ML estimates (not simulated directly).

Formula & Space group & System & Theory & Remark & Result \\
\hline
Mo2VSbN & Cmcm, #63 & - & ML-r²SCAN & - & predicted band gap with spin-orbit coupling 0.00 eV \\
FrKSOF4 & Cmcm, #63 & - & ML-r²SCAN & - & distance to the next conduction band 0.01 eV \\
Cs2TiO3 & Cmcm & - & ML-r²SCAN & - & vibrational free energy (100 K) 43.2 meV/atom \\
TeAs2 & C2/c, #15 & - & ML-r²SCAN & - & birefringence 0.862 \\
Sr2RhCuGa4 & Amm2, #38 & - & ML-r²SCAN & - & elastic constant (C66) 52.2 GPa \\
K2YAlZnSnSe7 & P-3m1, #164 & - & ML-r2SCAN with spin–orbit coupling & - & conduction spin splitting 0.0 meV \\
Cu3Au(111)/Ni2Si(100) (Co2Si type) interface & - & - & ML-r2SCAN+rVV10 & this method failed a lab check & work of adhesion (at most twice the metal's surface energy) 3.00 J/m² \\
Li4TlIn3S8 & P21/c & (011) surface, from the bulk band edges & ML-HSE06 & - & electron affinity 4.33 eV \\